Machine-learning estimates, not calculations

| crystal | symmetry | system | method | result |
|---|---|---|---|---|
| wurtzite AlN | P63mc | arsenic on the nitrogen site paired with niobium in place of one aluminum atom | ML-estimated HSE06 | binding energy for all-neutral constituents 0.72 eV |
| zincite (ZnO) | - | C at a site normally held by Zn next to the Mn interstitial | ML-estimated HSE06 | neutral-state association energy 2.22 eV |
| cubic CeO2 | - | Cr_i-Ni_i pair | ML-HSE06 | energy gain upon Cr_i(+2) + Ni_i(+2) → Cr_i–Ni_i(+4) -0.09 eV |
| HfO2 | Pca21 | nearest-neighbour configuration of an empty O lattice site and In at a site normally held by Hf | ML-estimated HSE06 | pair binding energy (In_Hf(-1) + v_O(0) → In_Hf–v_O(-1)) 1.01 eV |
| alpha-quartz SiO2 | P3221 | cadmium replacing a silicon atom beside substitutional arsenic on the silicon sublattice | ML-HSE06 | binding energy with pair and constituents neutral 4.3 eV |
| m-ZrO2 | - | interstitial Mn beside In replacing a Zr atom | ML-HSE06 | binding energy in the neutral charge state 3.39 eV |
| InGaZnO4 | P2/m | Cd_Zn-Ti_Ga complex, an ordered alloy | ML-predicted HSE06 | binding energy for Cd_Zn(0) + Ti_Ga(+1) → Cd_Zn–Ti_Ga(+1) 0.11 eV |
| diamond | - | first-neighbour pair formed by interstitial F and Be at a site normally held by C | ML-predicted HSE06 | binding energy (positive if they attract) (Be_C(0) + F_i(-1) → Be_C–F_i(-1)) 2.65 eV |
| β-Ga2O3 | - | nearest-neighbor pair of substitutional Nb on the Ga sublattice and a C atom occupying an O site | ML-estimated HSE06 | binding energy for E_F pinned at mid-gap -0.53 eV |
| 2H-MoS2 | - | extra Cl atom between lattice sites and the Nb-on-Mo substitution side by side | surrogate HSE06 | fixed-charge binding energy (q = -1) 0.34 eV |
| zinc-blende SiGe | - | complex of substitutional Au on the Ge site and the Zn_Ge substitutional defect at nearest-neighbour separation, an ordered alloy | ML-predicted HSE06 | binding energy for Au_Ge(+1) + Zn_Ge(-2) + h⁺ → Au_Ge–Zn_Ge(0) 0.83 eV |
| hexagonal GaN | - | Hf on Ga's site next to interstitial Fe | ML-HSE06 | fixed-charge binding energy (q = +2) -0.37 eV |
| rutile GeO2 | P42/mnm | Mn on Ge's site next to interstitial vanadium (V, which isn't a vacancy) | surrogate HSE06 | binding energy (positive if they attract) (Mn_Ge(+1) + vanadium_i(+3) → Mn_Ge–vanadium_i(+4)) -0.69 eV |
| 4H-SiC | P63mc | Be substituting for C adjacent to the Pd-on-C substitution | estimated HSE06 | binding energy (positive if they attract) (Be_C(0) + Pd_C(+1) → Be_C–Pd_C(+1)) 2.2 eV |
| zinc-blende GaAs | F-43m | complex of substitutional iron on the gallium sublattice and a silicon atom occupying a gallium site | ML-predicted HSE06 | pair binding energy for a Fermi level at the conduction band's bottom 0.34 eV |
| diamond-cubic Ge | Fd-3m | interstitial H paired with interstitial vanadium | ML-predicted HSE06 hybrid DFT | E_bind (H_{i}¹⁻ + vanadium_{i}²⁺ ⇌ (H_{i}-vanadium_{i})¹⁺, > 0 is attractive) 1.72 eV |